Estimates for ideal, clean interfaces

## InSe(0001) [P6₃/mmc] with an α-GaGeTe(0001) overlayer
ML-r2SCAN+rVV10 results
ideal work of separation: 0.26 J m-2

## hexagonal Hf₅Ge₃(10-10) with a cubic CoAl(110) overlayer
ML-r2SCAN+rVV10 results
ideal work of separation: 4.07 J m-2

## LaInO₃(001) covered by Be(0001)
ML-r2SCAN+rVV10 results
remark: this method failed a lab check: a work of adhesion's change between two substrates
ideal work of separation: 1.75 J m-2

## orthorhombic HfGeTe₄(010) with a L21 Co₂FeAl(110) overlayer
ML-r2SCAN+rVV10 results
remark: this method failed a lab check: work of separation
ideal work of separation: 1.03 J m-2

## tetragonal Sr₂TiO₄(110) with a bcc Ta(110) overlayer
ML-r2SCAN+rVV10 results
remark: this method failed a lab check: work of separation
ideal work of separation: 1.78 J m-2

## trigonal Hf₂N₂S(0001) with a tetragonal Hf₂Ge(211) overlayer
ML-r2SCAN+rVV10 results
remark: this method failed a lab check: work of separation
ideal work of separation: 1.94 J m-2

## tetragonal Ni₃P(110) with a fcc Ag(111) overlayer
ML-r2SCAN+rVV10 results
ideal work of separation: 2.09 J m-2

## β′-TaRu(110) with a rhombohedral PtTe(0001) overlayer
ML-r2SCAN+rVV10 results
ideal work of separation: 2.31 J m-2

## R-3c GaF3(0001) on P63/mmc MoSe2(0001)
ML-r2SCAN+rVV10 results
ideal work of separation: 0.26 J m-2

## fluorite-type PrH₂(111) with a B2 HoRh(100) overlayer
ML-r2SCAN+rVV10 results
ideal work of separation: 2.8 J m-2

## cubic BeSe(110) with a hexagonal Hf₂S(0001) overlayer
ML-r2SCAN+rVV10 results
remark: this method failed a lab check: work of separation
ideal work of separation: 2.02 J m-2

## TiSi2-type RuAl₂(111) with a cubic Pd₁₆S₇(110) overlayer
ML-r2SCAN+rVV10 results
remark: this method failed a lab check: work of separation
ideal work of separation: 3.49 J m-2

## MoSi-terminated Mo₃Si(001) covered by Ir(001)
ML-r2SCAN+rVV10 results
remark: this method has passed no lab check, and failed one on pairs that react
ideal work of separation: 5.35 J m-2

## orthorhombic V₂B₃(111) with a trigonal PtSe₂(0001) overlayer
ML-r2SCAN+rVV10 results
ideal work of separation: 1.02 J m-2

## P6/mmm YCo5(0001) on P42/mnm MoO2(101)
ML-r2SCAN+rVV10 results
ideal work of separation: 2.47 J m-2

## hexagonal Nb₃Se₄(11-20) with a trigonal Co₂AlSi₂(0001) overlayer
ML-r2SCAN+rVV10 results
ideal work of separation: 0.88 J m-2

## CsCl-type TlCl(110) with a TiO₂(100) [P4₂/mnm] overlayer
ML-r2SCAN+rVV10 results
ideal work of separation: 0.37 J m-2

## Ca(001) on HfSi(111) (FeB structure)
ML-r2SCAN+rVV10 results
remark: this method has passed no lab check, and failed one on pairs that react
ideal work of separation: 1.74 J m-2

## tetragonal Ba₂ZrO₄(110) with a tetragonal SrHBr(001) overlayer
ML-r2SCAN+rVV10 results
ideal work of separation: 0.32 J m-2

## pyrite-type CuS₂(100) with a hexagonal LiPd(10-10) overlayer
ML-r2SCAN+rVV10 results
ideal work of separation: 1.91 J m-2

## orthorhombic BiInO₃(110) with a rhombohedral KSmS₂(10-14) overlayer
ML-r2SCAN+rVV10 results
ideal work of separation: 0.81 J m-2

## hexagonal Nb₅N₆(0001) with a hexagonal Ru(0001) overlayer
ML-r2SCAN+rVV10 results
ideal work of separation: 2.63 J m-2

## P21/m HfTe3(001) on Fd-3m LaPt2(100)
ML-r2SCAN+rVV10 results
ideal work of separation: 1.61 J m-2

## orthorhombic Zn₂SnO₄(001) [spinel (100)] with a cubic CdSe(100) overlayer
ML-r2SCAN+rVV10 results
ideal work of separation: 1.17 J m-2

## O-terminated PtCoO₂(01−11) covered by Mg(0001)
ML-r2SCAN+rVV10 results
remark: this method has passed no lab check, and failed one on pairs that react
ideal work of separation: 3.18 J m-2

## zircon-type NbBO₄(100) with a hexagonal ScB₂(0001) overlayer
ML-r2SCAN+rVV10 results
remark: this method failed a lab check: work of separation
ideal work of separation: 3.51 J m-2

## Fm-3m MgS(100) on P2/c YTaO4(001)
ML-r2SCAN+rVV10 results
ideal work of separation: 1.54 J m-2

## Pm-3m SrMg(111) on Fm-3m PtIn2(111)
ML-r2SCAN+rVV10 results
ideal work of separation: 1.84 J m-2

## cubic ZnS(100) with a cubic BP(110) overlayer
ML-r2SCAN+rVV10 results
ideal work of separation: 1.17 J m-2

## orthorhombic CaTiO₃(010) with a tetragonal InBi(001) overlayer
ML-r2SCAN+rVV10 results
remark: this method failed a lab check: work of separation
ideal work of separation: 0.43 J m-2

## Au(001) on TiB(101) (FeB structure)
ML-r2SCAN+rVV10 results
remark: this method has passed no lab check, and failed one on pairs that react
ideal work of separation: 3.12 J m-2

## rhombohedral Bi₂Te₃(0001) with an orthorhombic ZrPtGe(001) overlayer
ML-r2SCAN+rVV10 results
remark: this method failed a lab check: work of separation
ideal work of separation: 1.09 J m-2